Estimates from a network trained on simulations (not first-principles results):

[ML-r²SCAN] Fe2GaTi2Hf6Si7 (space group I41md): absorption cross section per unit volume of a small sphere in water from 700 to 1350 nm = 4.91 μm²/μm³
[ML-r²SCAN] Ca16CuSnIr4 (space group R-3m): absorption cross section per unit volume of a small sphere in water from 700 to 1350 nm = 7.40 μm²/μm³
[ML-r²SCAN] Sr3Ca2Si7 (space group P-62m): absorption cross section per unit volume of a small sphere in water from 700 to 1350 nm = 7.82 μm²/μm³
[ML-r²SCAN] Al3NiBa2Ge4 (space group P-4m2): absorption cross section per unit volume of a small sphere in water from 700 to 1350 nm = 6.00 μm²/μm³
[ML-r²SCAN] HgCd2Sc12Sb6Te3 (space group P2): absorption cross section per unit volume of a small sphere in water from 700 to 1350 nm = 7.03 μm²/μm³
[ML-r²SCAN] Sc2SSe (space group Immm): absorption cross section per unit volume of a small sphere in water from 700 to 1350 nm = 9.2 μm²/μm³
[ML-r²SCAN] Hf3VB7 (space group Cmcm): absorption cross section per unit volume of a small sphere in water from 700 to 1350 nm = 5.09 μm²/μm³
[ML-r²SCAN] Ti6CaSi5 (space group Immm): absorption cross section per unit volume of a small sphere in water from 700 to 1350 nm = 5.34 μm²/μm³
[ML-r²SCAN] La8TeSe3S4 (space group R-3m): absorption cross section per unit volume of a small sphere in water from 700 to 1350 nm = 12.1 μm²/μm³
[ML-r²SCAN] Zn2Co (space group Fddd): absorption cross section per unit volume of a small sphere in water from 700 to 1350 nm = 4.52 μm²/μm³
[ML-r2SCAN+rVV10] Au5Ba2Sb4 (space group Fmmm): absorption cross section per unit volume of a small sphere in water from 700 to 1350 nm = 5.47 μm²/μm³
[ML-r²SCAN] Au4Ag2AlLa (space group R-3m): absorption cross section per unit volume of a small sphere in water from 700 to 1350 nm = 3.56 μm²/μm³
[ML-r²SCAN] Zr2Pd7Ca3 (space group R-3m): absorption cross section per unit volume of a small sphere in water from 700 to 1350 nm = 5.57 μm²/μm³
[ML-r²SCAN] Ag3CaSi (space group P4/nmm): absorption cross section per unit volume of a small sphere in water from 700 to 1350 nm = 5.82 μm²/μm³
[ML-r²SCAN] Al3Pt4La2Ge (space group Cmmm): absorption cross section per unit volume of a small sphere in water from 700 to 1350 nm = 5.63 μm²/μm³
[ML-r²SCAN] AgRuZr2 (space group P4/mmm): absorption cross section per unit volume of a small sphere in water from 700 to 1350 nm = 5.37 μm²/μm³